# Values estimated by a neural network for possibly hypothetical materials

Compound, Symmetry, Method, Opaque-surface solar absorptance α_sol [%]
Ga-Ni-Ir compound Ga2Ni3Ir3, No. 38, ML-r2SCAN, 36.4
Nb-Zn compound NbZn3, No. 194, ML-r2SCAN, 48.4
Zr6C2NS3, No. 12, ML-r2SCAN, 46.1
HfMnAs (hafnium manganese arsenide), No. 11, ML-r2SCAN, 47.1
Sr2Zn2GeSi, No. 99, ML-r2SCAN, 52.2
Y-Co-Ga compound Y2Co3Ga4, No. 69, ML-r2SCAN, 41.5
La-Cu-Al compound La2CuAl3, No. 194, ML-r2SCAN, 37.1
Nb-Cu-Zn compound Nb2CuZn3, No. 194, ML-r2SCAN, 39.7
DyOs4Sb12 (dysprosium osmium antimonide), No. 204, ML-r2SCAN, 54.3
Zr3Bi4Te2Pd6, No. 139, ML-r2SCAN+rVV10, 44.7
Y3SbAs2, No. 164, ML-r2SCAN, 61.9
Ca2Ir3Si (calcium iridium silicide), No. 166, ML-r2SCAN, 35.1
Co2Mg2GaAgAu2, No. 115, ML-r2SCAN, 36.8
Y2Au3Zn2, Cmcm, ML-r2SCAN, 33.5
NbRhGe (niobium rhodium germanide), No. 115, ML-r2SCAN, 44.6
Ti3ZrSi4, Pm, ML-r2SCAN, 45.4
Hf-Ti-Nb compound HfTiNb, No. 12, ML-r2SCAN, 36.3
Ag3GeS4, No. 121, ML-r2SCAN, 74.5
Y-Pt-Zn compound Y3Pt2Zn9, No. 71, ML-r2SCAN, 34.2
Ca-Ga-Pd-Au compound Ca4Ga6Pd6Au3, No. 65, ML-r2SCAN, 31.6
Gd5Au2Sb (gadolinium gold antimonide), No. 140, ML-r2SCAN, 47.6
Ta4TiNbTePd, No. 146, ML-r2SCAN, 39.1
Ba-Mg compound BaMg2, No. 191, ML-r2SCAN, 32.9
VCuAl2, P4/mmm, ML-r2SCAN, 47.4